- (112) YBe2BiSb2Ru10 surface (P4/mmm): ML-r²SCAN surface energy 1.56 J/m2
- (0001) TaMn2 surface (P6_3/mmc): ML-r²SCAN surface energy 2.76 J/m2
- (001) Pd3Cr5 surface (Cmmm): ML-r²SCAN surface energy 1.82 J/m2
- BaBiS(BS3) (Pnma), (101) slab: ML-r2SCAN+rVV10 surface energy 0.40 J/m2
- Sc3N2 (R3m), (10-17) surface: ML-r²SCAN surface energy 1.51 J/m2
- (10-12) Zr5Si3N surface (P6_3/mcm): ML-r²SCAN surface energy 2.01 J/m2
- Al4Ge (P-1), (20-1) surface: ML-RPBE surface energy 0.56 J/m2
- (311) NbMnCu6 surface (Fm-3m): ML-r²SCAN surface energy 1.76 J/m2
- (001) Zr4Ga3Ti surface (Pmm2): ML-r²SCAN surface energy 1.60 J/m2
- (112) ZrPtSi surface (Pnma): ML-r²SCAN surface energy 2.04 J/m2
- (20-23) Cu2LaMo surface (P6_3/mmc): ML-r²SCAN surface energy 1.30 J/m2
- Ag2ZnGeTeSe3 (P1), (-111) surface: ML-r²SCAN surface energy 0.32 J/m2
- Co2Pd5 (C2/c), (010) surface: ML-r²SCAN surface energy 1.64 J/m2
- (100) TiSn7 surface (Fm-3m): ML-r²SCAN surface energy 0.43 J/m2
- (001) Ba6AuP2N surface (P2_1/c): ML-r²SCAN surface energy 0.42 J/m2
- (10-1) Na2CdPtO4 surface (P2/m): ML-r²SCAN surface energy 0.87 J/m2